Machine-learning estimates, not calculations

{"compound": "Ge(100) grown on SiC2N4(100)", "method": "estimated r2SCAN+rVV10", "interface separation energy [J m-2]": 1.6}
{"compound": "MgCl2(0001) grown on LiO(10-10)", "method": "estimated r2SCAN+rVV10", "interface separation energy [J m-2]": 0.2}
{"compound": "I41md NbAs(101) on Pm-3m SrZrO3(110)", "method": "estimated r2SCAN+rVV10", "remark": "this method failed a lab check: work of separation", "interface separation energy [J m-2]": 2}
{"compound": "P4/mbm V3B2(100) on Pnna SnWO4(010)", "method": "estimated r2SCAN+rVV10", "remark": "this method failed a lab check: work of separation", "interface separation energy [J m-2]": 2.6}
{"compound": "AuSn(0001) grown on TmOI(001)", "method": "estimated r2SCAN+rVV10", "remark": "this method failed a lab check: work of separation", "interface separation energy [J m-2]": 0.5}
{"compound": "Al(111) on LiTaO3(11−20) (lithium niobate structure)", "method": "estimated r2SCAN+rVV10", "remark": "this method failed a lab check: a work of adhesion's change between two substrates", "work of interfacial separation per unit area [J m-2]": 1.4}
{"compound": "I-42d CdSnP2(110) on C2/m SrBi2O4(100)", "method": "estimated r2SCAN+rVV10", "interface separation energy [J m-2]": 0.5}
{"compound": "P63/mmc Cr2AlC(0001) on P63/mmc SrCuAs(0001)", "method": "estimated r2SCAN+rVV10", "remark": "this method failed a lab check: work of separation", "interface separation energy [J m-2]": 1.2}
{"compound": "Zr5Ge3(10-10) grown on PtSe2(0001)", "method": "estimated r2SCAN+rVV10", "interface separation energy [J m-2]": 2.3}
{"compound": "ThRh3(100) grown on Ga2AsP(001) [zincblende (100)]", "method": "estimated r2SCAN+rVV10", "remark": "this method failed a lab check: work of separation", "interface separation energy [J m-2]": 3.9}
{"compound": "P4/mmm Ba2Nb5O9(001) on Fm-3m ErSb(100)", "method": "estimated r2SCAN+rVV10", "interface separation energy [J m-2]": 1.7}
{"compound": "Au(111) grown on ScAs(100)", "method": "estimated r2SCAN+rVV10", "interface separation energy [J m-2]": 1.5}
{"compound": "InBr(010) grown on AgScO2(01-12)", "method": "estimated r2SCAN+rVV10", "interface separation energy [J m-2]": 0.6}
{"compound": "I4/mcm Co2B(110) on I222 Ag2BaSnSe4(010)", "method": "estimated r2SCAN+rVV10", "remark": "this method failed a lab check: work of separation", "interface separation energy [J m-2]": 2.2}
{"compound": "P4/mbm V3B2(201) on Fm-3m Ni(110)", "method": "estimated r2SCAN+rVV10", "interface separation energy [J m-2]": 4.7}
{"compound": "Sc2C(01-11) grown on YOF(0001)", "method": "estimated r2SCAN+rVV10", "remark": "this method failed a lab check: work of separation", "interface separation energy [J m-2]": 1}
{"compound": "CrN(100) grown on ZnCr2O4(100)", "method": "estimated r2SCAN+rVV10", "interface separation energy [J m-2]": 2}
{"compound": "Sr3GaN3(0001) grown on PbTi3O7(101)", "method": "estimated r2SCAN+rVV10", "interface separation energy [J m-2]": 1.4}
{"compound": "MoC(10-10) grown on cubic TaN(100)", "method": "estimated r2SCAN+rVV10", "interface separation energy [J m-2]": 4.6}
{"compound": "FeNi3(100) grown on Y2BiO2(001)", "method": "estimated r2SCAN+rVV10", "interface separation energy [J m-2]": 2.8}
{"compound": "TaNi2(001) grown on hexagonal CdS(11-20)", "method": "estimated r2SCAN+rVV10", "remark": "this method failed a lab check: work of separation", "interface separation energy [J m-2]": 2.1}
{"compound": "Im-3m Ta(110) on F-43m BeTe(111)B", "method": "estimated r2SCAN+rVV10", "remark": "this method failed a lab check: work of separation", "interface separation energy [J m-2]": 1.7}
{"compound": "V2MoO8(010) grown on AgBr(111)", "method": "estimated r2SCAN+rVV10", "interface separation energy [J m-2]": 0.6}
{"compound": "P-31m Ta2N(10-10) on C2/m NbSb2(001)", "method": "estimated r2SCAN+rVV10", "interface separation energy [J m-2]": 3.5}